{"compound": "Dy2MgTiO6", "space_group": "P21/c", "method": "ML-r2SCAN+rVV10", "remark": "without LO-TO splitting", "top zone-centre optical mode [cm^-1]": 704}
{"compound": "Ca3PrP3", "space_group": "Fd-3", "method": "ML-r2SCAN+rVV10", "remark": "without LO-TO splitting", "top zone-centre optical mode [cm^-1]": 307}
{"compound": "Ag2ZnGa2S5", "space_group": "Cm", "method": "ML-r2SCAN", "remark": "without LO-TO splitting", "top zone-centre optical mode [cm^-1]": 390}
{"compound": "Ca3Ti2Mn18VO24", "space_group": "P4/mmm", "method": "ML-r2SCAN+U", "remark": "without LO-TO splitting", "top zone-centre optical mode [cm^-1]": 596}